Approximate values from a learned model (not simulated directly).

Within ML-r²SCAN+rVV10 with HSE06 band edges, the P4/mmm NbRu(101)/Fd-3m C(111) interface (remark: this method failed a lab check) is found to have an electron barrier of 4.4 eV.
the P63/mmc Ti(10-10)/P212121 BeO2H2(101) interface was studied in ML-r²SCAN+rVV10 with HSE06 band edges (remark: this method failed a lab check), where its electron barrier equals 2.0 eV.